ML estimates for materials that may not exist (not first-principles results):

Within ML-r2SCAN+U+rVV10, Ru<sub>2</sub>O<sub>3</sub>(OH)<sub>2</sub> [C2/m, #12] is found to have a phonon band centre of 662 1/cm.

Ga<sub>2</sub>Sc<sub>2</sub>Sb<sub>2</sub>O<sub>9</sub> [Pbam, #55] was studied in ML-DFT (r2SCAN), where its phonon band centre equals 355 1/cm.

Cr2HfSnO6 [R3] was studied in ML-r2SCAN+U, where its phonon band centre equals 358 1/cm.

Co2TaZn [P4mm] was studied in ML-DFT (r2SCAN), where its phonon band centre equals 177 1/cm.

Cu<sub>2</sub>MnAl [I4mm, #107] was studied in ML-DFT (r2SCAN), where its phonon band centre equals 190 1/cm.

LiAl2NbO6 [P21/c] was studied in ML-DFT (r2SCAN), where its phonon band centre equals 431 1/cm.

Be<sub>7</sub>C<sub>2</sub>N<sub>2</sub> [P-4m2, #115] was studied in ML-DFT (r2SCAN), where its phonon band centre equals 625 1/cm.

CaZr<sub>9</sub>In<sub>4</sub>Cu<sub>15</sub>Ir [Pmma, #51] was studied in ML-DFT (r2SCAN), where its phonon band centre equals 146 1/cm.

Within ML-r2SCAN+rVV10, Zn<sub>4</sub>MnTe<sub>4</sub>O [I-4, #82] is found to have a phonon band centre of 153 1/cm.

V5Sn2Pd4Au4 [C2/m] was studied in ML-DFT (r2SCAN), where its phonon band centre equals 141 1/cm.

Within ML-DFT (r2SCAN), CuIn<sub>2</sub>O<sub>4</sub> [Fd-3m, #227] is found to have a phonon band centre of 310 1/cm.

CuFeF<sub>6</sub> [R-3, #148] was studied in ML-r2SCAN+U, where its phonon band centre equals 300 1/cm.

Nb<sub>4</sub>CoSi [P4/mcc, #124] was studied in ML-DFT (r2SCAN), where its phonon band centre equals 202 1/cm.

ReTeSe [F-43m, #216] was studied in ML-DFT (r2SCAN), where its phonon band centre equals 167 1/cm.

NaLa(CN<sub>2</sub>)<sub>2</sub> [P2<sub>1</sub>/m, #11] was studied in ML-DFT (r2SCAN), where its phonon band centre equals 524 1/cm.

TiMnCu5CF19 [P2] was studied in ML-r2SCAN+U, where its phonon band centre equals 316 1/cm.

Ge<sub>2</sub>TeS [Pmc2<sub>1</sub>, #26] was studied in ML-r2SCAN+rVV10, where its phonon band centre equals 133 1/cm.

BaAl<sub>4</sub>O<sub>7</sub> [Pmn2<sub>1</sub>, #31] was studied in ML-DFT (r2SCAN), where its phonon band centre equals 451 1/cm.

Within ML-DFT (r2SCAN), SnGe<sub>2</sub>Si [P-4m2, #115] is found to have a phonon band centre of 204 1/cm.

Within ML-DFT (r2SCAN), TiGe [P2<sub>1</sub>3, #198] is found to have a phonon band centre of 192 1/cm.

Ag3RuS8 [R-3] was studied in ML-DFT (r2SCAN), where its phonon band centre equals 206 1/cm.

Within ML-DFT (r2SCAN), SrCd<sub>2</sub>P<sub>2</sub> [I4/mmm, #139] is found to have a phonon band centre of 147 1/cm.

Within ML-DFT (r2SCAN), Zr<sub>2</sub>Zn<sub>9</sub>Ge<sub>3</sub>Rh<sub>6</sub>Pb<sub>2</sub>O<sub>30</sub> [P2<sub>1</sub>/c, #14] is found to have a phonon band centre of 350 1/cm.

Within ML-DFT (r2SCAN), Ba<sub>5</sub>Nb<sub>4</sub>O<sub>15</sub> [P-3m1, #164] is found to have a phonon band centre of 307 1/cm.

Within ML-DFT (r2SCAN), Mg2As2O7 [P-1] is found to have a phonon band centre of 424 1/cm.

SrY2Se4 [Pnma] was studied in ML-r2SCAN+rVV10, where its phonon band centre equals 132 1/cm.

Mg<sub>8</sub>Be<sub>12</sub>Te<sub>5</sub>Se<sub>10</sub>S<sub>5</sub> [Imm2, #44] was studied in ML-r2SCAN+rVV10, where its phonon band centre equals 277 1/cm.

Within ML-DFT (r2SCAN), BaCa<sub>2</sub>V<sub>2</sub>O<sub>8</sub> [R-3, #148] is found to have a phonon band centre of 363 1/cm.

CaTe5S8 [F-43m] was studied in ML-DFT (r2SCAN), where its phonon band centre equals 154 1/cm.

Al<sub>2</sub>CuTe<sub>5</sub>Ir<sub>2</sub> [Immm, #71] was studied in ML-DFT (r2SCAN), where its phonon band centre equals 158 1/cm.

Ti2Sn3Si [Pmma] was studied in ML-DFT (r2SCAN), where its phonon band centre equals 174 1/cm.

Within ML-DFT (r2SCAN), YCu<sub>4</sub>Ca<sub>4</sub> [R-3, #148] is found to have a phonon band centre of 126 1/cm.